We used a machine-learned model to estimate what the named method would give for every value below; these are not calculations or measurements. Some random noise has been added.

Question: For a single Mo interstitial at the buried interface of Y5Ge3-covered Ge(111) (remark: an idealized interface), what is the segregation energy (energy change on moving the dopant from inside the semiconductor to its most stable interface site) in ML-r2SCAN? Answer: -3.8 eV.
At the ML-r2SCAN level, the interface segregation energy (referenced to the dopant inside the semiconductor, negative if the best interface site attracts it) for the W/SiGe(110) heterointerface hosting interstitial Ta (remark: an idealized interface) is about -3.0 eV.
Result for N at an interstitial site at the interface that Si(001) forms with amorphous Sc0.6La0.4O1.5 (remark: an idealized interface; a learned potential made the glass), ML-r2SCAN level, interface segregation energy: about -1.0 eV.
Using ML-r2SCAN, we find that the segregation energy (negative when the best interface site is more stable than a site inside the semiconductor) for S on the Ge sublattice at the junction of NiSi and Ge(110) (remark: an idealized interface) is -2.9 eV.
With exchange and correlation described by ML-r2SCAN, the interfacial dopant segregation energy for substitutional Ga where Cr meets Ge(111) (remark: an idealized interface) is about -0.03 eV.
